Surrogate-model predictions

At the surrogate r2SCAN+rVV10 level, Im-3m Mo(110) on a Fm-3m MgS(100) substrate (remark: this method failed a lab check: work of separation) shows an ideal work of separation of 1.53 J/m2.

At the surrogate r2SCAN+rVV10 level, I4_122 CdAs2(110) on a Cmc2_1 Si2N2O(100) substrate shows an ideal work of separation of 1.6 J/m2.

At the surrogate r2SCAN+rVV10 level, Fm-3m La(100) on Fddd TiGe2(001) shows an ideal work of separation of 2.55 J/m2.

According to surrogate r2SCAN+rVV10, P4/mbm Hf3Ge2(100) on an I4/mmm Ba2ZrS4(001) substrate (remark: this method failed a lab check: work of separation) has an ideal work of separation of 1.66 J/m2.

According to surrogate r2SCAN+rVV10, I4/mmm Mn2Au(001) on a Pm-3n Nb3Au(100) substrate has an ideal work of separation of 3.68 J/m2.

According to surrogate r2SCAN+rVV10, P3121 BiPO4(10-10) on I4/mmm La2O2Te(101) has an ideal work of separation of 1.03 J/m2.

According to surrogate r2SCAN+rVV10, Bi(0001) on SnO2(101) (rutile structure) (remark: this method failed a lab check: a work of adhesion's change between two substrates) has an ideal work of separation of 0.68 J/m2.

According to surrogate r2SCAN+rVV10, P6/mmm NbB2(0001) on a Fm-3m Rh2P(111) substrate has an ideal work of separation of 4.32 J/m2.

At the surrogate r2SCAN+rVV10 level, Im-3m Cr(100) on a R-3m RbTbSe2(10-11) substrate (remark: this method failed a lab check: work of separation) shows an ideal work of separation of 0.88 J/m2.

According to surrogate r2SCAN+rVV10, R-3m YOF(0001) on a Fd-3m Ag2MoO4(111) substrate has an ideal work of separation of 0.6 J/m2.

According to surrogate r2SCAN+rVV10, P4_2/nmc HgI2(001) on a F-43m SiC(110) substrate has an ideal work of separation of 0.62 J/m2.

At the surrogate r2SCAN+rVV10 level, P4/mmm TaRu(101) on a R-3m RbNdO2(10-14) substrate (remark: this method failed a lab check: work of separation) shows an ideal work of separation of 1.24 J/m2.